ScNbSi2 [R-3m, rhombohedral] | ML-r²SCAN | absorption of a small sphere in water (700 to 1350 nm) 5.04 μm²/μm³
Ni5Au2As [I4/mmm, tetragonal] | ML-r²SCAN | absorption of a small sphere in water (700 to 1350 nm) 3.84 μm²/μm³
Ag3Ga2Si [Pmmn, orthorhombic] | ML-r²SCAN | absorption of a small sphere in water (700 to 1350 nm) 2.74 μm²/μm³
Sr4Sm12Fe3Ru [Cmmm] | ML-r2SCAN+rVV10 | absorption of a small sphere in water (700 to 1350 nm) 6.11 μm²/μm³
Mg5Zr4Sc [Cmcm, orthorhombic] | ML-r²SCAN | absorption of a small sphere in water (700 to 1350 nm) 4.16 μm²/μm³
Pr8Sb3Te4Se [R-3m, rhombohedral] | ML-r2SCAN+rVV10 | absorption of a small sphere in water (700 to 1350 nm) 18.9 μm²/μm³
LaSc5Ni2 [Immm, orthorhombic] | ML-r²SCAN | absorption of a small sphere in water (700 to 1350 nm) 5.74 μm²/μm³
Co4CuRh5W3 [R-3] | ML-r²SCAN | absorption of a small sphere in water (700 to 1350 nm) 2.97 μm²/μm³
CaSnGa2In2 [Pm] | ML-r²SCAN | absorption of a small sphere in water (700 to 1350 nm) 2.20 μm²/μm³
Ba8Ca3Al24GaRh4 [R-3m, rhombohedral] | ML-r²SCAN | absorption of a small sphere in water (700 to 1350 nm) 5.48 μm²/μm³
Ca2Zn4InGa3 [P-4m2] | ML-r²SCAN | absorption of a small sphere in water (700 to 1350 nm) 7.38 μm²/μm³
Sr3Ag2In4 [Pmm2, orthorhombic] | ML-r²SCAN | absorption of a small sphere in water (700 to 1350 nm) 5.34 μm²/μm³
Ni6Au5Si [Immm] | ML-r²SCAN | absorption of a small sphere in water (700 to 1350 nm) 4.66 μm²/μm³
CsCl-type BeRh | ML-r²SCAN | absorption of a small sphere in water (700 to 1350 nm) 2.71 μm²/μm³
Ti2ZnSi [Imm2, orthorhombic] | ML-r²SCAN | absorption of a small sphere in water (700 to 1350 nm) 5.52 μm²/μm³
Zr3Cd2B4 [P-3m1] | ML-r²SCAN | absorption of a small sphere in water (700 to 1350 nm) 4.95 μm²/μm³